B24Si5 (P1), (Si_B + B_Si) defect complex, charge: 0 by ML-r2SCAN -> defect formation energy E_form of a closely spaced antisite pair 1.56 eV
SrPdS2 (I4mm) by ML-HSE06 -> optical dielectric constant 6.86